Predictions of a model fitted to DFT for known or invented materials

Task: estimate the ML-r2SCAN, from the Fermi surface result for BaAuAs [No. 194].
Answer: direction-averaged plasma frequency 0.81 eV

Task: estimate the ML-r2SCAN+rVV10 result for the (201) Mg2Be3ZnTe6 surface [No. 5].
Answer: surface energy σ 0.53 J m⁻²

Q: What does ML-DFT (r2SCAN) give for BaVPOsO8 [No. 12]?
A: The bulk modulus is 84 GPa.

Q: What does ML-r2SCAN+rVV10 give for a-As49Ge22S15Te14 (remark: a learned potential made the glass)?
A: The formation energy E_f is 0.03 eV per atom.

Task: estimate the ML-r2SCAN+rVV10 result for V2O5(001) [P21/m] on Ca2SiO4(100) [Pnma] (remark: this method failed a lab check).
Answer: work of separation per unit area 0.49 J m⁻²

Task: estimate the ML model of a learned potential result for a-S51Se25Sb14As10.
Answer: density 3.58 g/cc

Q: What does ML-r2SCAN with HSE06 band edges give for VSb2 on diamond(110) (remark: this method failed a lab check)?
A: The n-type Schottky barrier is 4.13 eV.

Q: What does ML-DFT (r2SCAN) give for Co44Fe42B7Ta7 metallic glass (remark: a learned potential made the glass)?
A: The density is 9.10 g/cc.